A machine-learned model estimated all of the following values to approximate the stated functional; they are not calculations or measurements. Some random noise has been added.

According to ML-HSE06, the complex binding energy (sum of the two neutral formation energies minus that of the neutral pair) for substitutional Pd and Ca substituting for Si on neighbouring sites in silicon equals 2.52 eV.
For a dopant-vacancy complex of composition AsMg3V in Si (Fd-3m) (remark: all defects neutral), the ML-HSE06 total cluster binding energy is 6.76 eV.
Within the ML-HSE06 approximation, the association energy (energy released on pairing, with all species neutral) for the B_Si substitutional defect directly beside interstitial Al in SiGe, ordered as zinc blende (the real alloy is random) takes the value about 1.5 eV.
If you need the defect binding energy (pair and separate parts all uncharged, positive means bound) for the first-neighbour pair formed by B at an interstitial site and one Mg atom in place of a host Si atom in silicon, ML-HSE06 gives about 3.97 eV.
We report the ML-HSE06 interstitial trapping energy (energy before capture minus energy after, neutral charge states throughout) for the Cr interstitial bound to a monovacancy with one Sb substituted in its first shell in Ge as about 2.94 eV.
We consider Nb on the Ge sublattice immediately neighbouring a single S interstitial in SiGe, ordered as zinc blende (the real alloy is random) (remark: all defects neutral), for which the ML-HSE06 binding energy is 2.2 eV.
For a defect pair in SiGe with the Sn-on-Si substitution next to the Ta_Ge substitutional defect (remark: all defects neutral), the defect-defect binding energy expected from ML-HSE06 is 0.4 eV.
The pair binding energy (energy of the isolated neutral defects minus that of the neutral pair) that ML-HSE06 assigns to the 1NN complex of Li substituting for Ge with an interstitial Ru atom in SiGe is about 2.7 eV.
Q: What is the ML-HSE06 defect binding energy (pair and separate parts all uncharged, positive means bound) for C at a site normally held by Si adjacent to an interstitial Li atom in SiGe (F-43m)? A: about 0.6 eV.
We consider the nearest-neighbour pair of N at an interstitial site and a single Na atom replacing Si in SiGe, ordered as zinc blende (the real alloy is random), for which the ML-HSE06 binding energy (drop in energy from two distant neutral defects to one neutral pair) is 1.59 eV.
Using ML-HSE06, we find that the neutral-pair binding energy (positive when the pair is more stable than its separate neutral parts) for the nearest-neighbour configuration of Pt occupying one Ge site and Cl at a site normally held by Ge in germanium is 1.36 eV.
ML-HSE06 puts the trapping energy (energy released when the neutral cluster binds one more neutral interstitial) for one Cr atom in an interstitial position trapped by a vacancy with two Bi on neighbouring lattice sites in Si at 2.2 eV.
Going by ML-HSE06, the overall binding energy for a vacancy whose nearest neighbours include two N and two Bi in Si (Fd-3m) (remark: all defects neutral) should be about 8.73 eV.
Using ML-HSE06, we find that the interstitial-to-cluster binding energy for the B interstitial held at the Sn3V cluster in Ge (remark: all defects neutral) is about 4.8 eV.
Estimated capture energy (drop in energy on adding one neutral interstitial to the neutral cluster) for a single O interstitial attached to the vacancy-dopant cluster Zn3V in Ge (ML-HSE06): about 3.1 eV.
What does ML-HSE06 give for the sequential binding energy (energy with which the preformed neutral cluster holds one further neutral interstitial) of one H atom in an interstitial position bound to a vacancy with two C on neighbouring lattice sites in germanium? about 3.1 eV.
With the ML-HSE06 functional, the pair binding energy (neutral charge states, negative if unbound) for the C_i defect immediately neighbouring Ca occupying one Ge site in SiGe (F-43m) works out to 1.8 eV.
If ML-HSE06 is used for an extra Ag atom between lattice sites trapped by a vacancy decorated with three In on adjacent substitutional sites in Si, the resulting attachment energy (one extra neutral interstitial joining a neutral cluster, positive if bound) is 2.33 eV.
